Estimated by a model fitted to DFT

estimated r2SCAN+rVV10 predicts that LaSn3 (100) on top of SnF4 (001) (remark: this method failed a lab check: work of separation) has a W_sep of 2.82 J/m^2.

estimated r2SCAN+rVV10 predicts that TeO2 (110) on top of trigonal SiO2 (10-11) has a W_sep of 2.51 J/m^2.

estimated r2SCAN+rVV10 predicts that Pm-3m ThTe(110) on Cmcm NbB(001) has a W_sep of 2.65 J/m^2.

estimated r2SCAN+rVV10 predicts that NiSi (001) on top of ThO2 (111) (remark: this method failed a lab check: work of separation) has a W_sep of 1.46 J/m^2.

estimated r2SCAN+rVV10 predicts that a Co (0001)/VN (001) stack (remark: this method has passed no lab check, and failed one on pairs that react) has a W_sep of 2.88 J/m^2.

estimated r2SCAN+rVV10 predicts that SnS (100) on top of InF3 (10-11) has a W_sep of 0.49 J/m^2.

estimated r2SCAN+rVV10 predicts that Ir (100) on top of Mo2C (010) has a W_sep of 5.62 J/m^2.

estimated r2SCAN+rVV10 predicts that I-42m Cu2CdSnTe4(001) on Pnnm RuSb2(010) has a W_sep of 0.6 J/m^2.